Estimates for ideal, clean interfaces

Crystal; Functional; Remark; Result
film of cubic HoTl (110) on orthorhombic sodium magnesium fluoride (010); ML-estimated r2SCAN+rVV10; this method failed a lab check: work of separation; ideal work of separation (W_sep) 0.9 J/m²
lead (001) deposited on Mo-terminated trimolybdenum silicide (110); ML-estimated r2SCAN+rVV10; this method has passed no lab check, and failed one on pairs that react; separation work 2.57 J/m²
yttrium (0001) deposited on boron oxide (01−11); ML-estimated r2SCAN+rVV10; this method failed a lab check: a work of adhesion's change between two substrates; separation work 1.12 J/m²
Sr(001) on ScN(001) (rock salt structure); ML-estimated r2SCAN+rVV10; this method failed its lab check; separation work 0.76 J/m²
lead (001) deposited on rutile-structured germanium dioxide (101); ML-estimated r2SCAN+rVV10; this method failed a lab check: a work of adhesion's change between two substrates; separation work 0.7 J/m²
film of hexagonal scandium diboride (11-20) on hexagonal YCuO₂ (10-10); ML-estimated r2SCAN+rVV10; this method failed a lab check: work of separation; ideal work of separation (W_sep) 2.25 J/m²
film of orthorhombic titanium monoboride (101) on hexagonal Ti₂AlN (0001); ML-estimated r2SCAN+rVV10; -; ideal work of separation (W_sep) 4.77 J/m²
film of hexagonal Zr₂InN (0001) on rhombohedral cesium germanium iodide (11-20); ML-estimated r2SCAN+rVV10; this method failed a lab check: work of separation; ideal work of separation (W_sep) 1.82 J/m²
CuZn(110) on MoN(10−11) (δ-MoN structure); ML-estimated r2SCAN+rVV10; this method has passed no lab check, and failed one on pairs that react; separation work 2.91 J/m²
film of cubic lithium (111) on cubic scandium trialuminide (111); ML-estimated r2SCAN+rVV10; -; ideal work of separation (W_sep) 1.53 J/m²
film of hexagonal yttrium disilicide (10-11) on orthorhombic V₂MoO₈ (010); ML-estimated r2SCAN+rVV10; this method failed a lab check: work of separation; ideal work of separation (W_sep) 2.08 J/m²
ruthenium (0001) deposited on iridium oxide (101); ML-estimated r2SCAN+rVV10; this method has passed no lab check, and failed one on pairs that react; separation work 3.54 J/m²